an ML model of a learned potential gives amorphous Al₂O₃/TiO₂-doped GeO₂ (4.7 mol% Al₂O₃ and 3.1 mol% TiO₂) a density of 3.12 g/cm³.
ML-r²SCAN+rVV10 gives Os (0001) deposited on Ti-terminated Ti₂GaC (0001) (211 MAX type) (remark: this method failed a lab check) a work of separation of 6.08 J/m².